Please note that all values here are machine-learned estimates of the indicated method's results, not actual calculations or measurements. Some random noise has been added.

Using ML-estimated HSE06, we find that the pairwise binding energy for a single chlorine adatom immediately neighbouring an added silver atom on top of the layer in ML MoTe2 (remark: all defects neutral) is 2.51 eV.
We consider a missing Te atom complexed with an O atom occupying a Te lattice site in cubic cadmium telluride, for which the ML-estimated HSE06 E_bind for neutral pair from neutral constituents (positive means attraction) is 0.14 eV.
Evaluating the binding energy (positive means attraction) for neutral pair from neutral constituents for a pair made of an interstitial Co atom and Bi at the O position (Co_i–Bi_O) in Si2N2O (Cmc2_1) with ML-estimated HSE06 gives 4.22 eV.
Method: ML-estimated HSE06; property: pair binding energy (neutral pair from neutral constituents, isolated defects minus complex); structure: Br<sub>O</sub>–V<sub>O</sub> in hexagonal La<sub>2</sub>O<sub>3</sub>; value: 0.3 eV.
